Estimates only: a machine-learned model predicted what each named method would give, and no value below is a calculation or measurement. Some random noise has been added.

In the case of the (Agᵢ + Nbᵢ) complex in zinc-blende BAs, the binding energy of the complex (energy released on pairing) for neutral defects from ML-predicted HSE06 is 1.4 eV.
Our ML-predicted HSE06 estimate of the binding energy (positive if they attract) (between neutral defects) for As on O's site next to interstitial Mo in β-Ga2O3 (C2/m) is 3.0 eV.
When cadmium replacing hafnium complexed with a vanadium interstitial defect in monoclinic hafnia (P2$_{1}$/c) is treated with ML-predicted HSE06, the pair binding energy (positive means attraction) for neutral defects is 5.6 eV.
The ML-predicted HSE06 neutral-state binding energy for a complex of substitutional Sb on the W site and Sb at a site normally held by S at nearest-neighbour separation in single-layer WS2 is 0.5 eV.
